AlGaN$_{2}$(000$\bar{1}$) contacted by NiBi$_{2}$ by ML-DFT-r2SCAN => interfacial energy σ 1.92 J/m2
ZnSe(001) contacted by NbB by ML-DFT-r2SCAN => interfacial energy σ 1.47 J/m2
ZnSe(001) contacted by TiPdGe by ML-DFT-r2SCAN => interfacial energy σ 0.63 J/m2
Cd$_{2}$SeTe(110) contacted by Ni$_{3}$Sb by ML-DFT-r2SCAN => interfacial energy σ 0.73 J/m2
InAs(100) contacted by TiRh$_{3}$ by ML-DFT-r2SCAN => interfacial energy σ 0.56 J/m2
AlSb(001) contacted by MgAg by ML-DFT-r2SCAN => interfacial energy σ 0.48 J/m2
Pt3Pb on H-terminated diamond(110) by ML-DFT-r2SCAN => interfacial energy σ -0.10 J/m2
ZnS(001) contacted by MnSi by ML-DFT-r2SCAN => interfacial energy σ 2.17 J/m2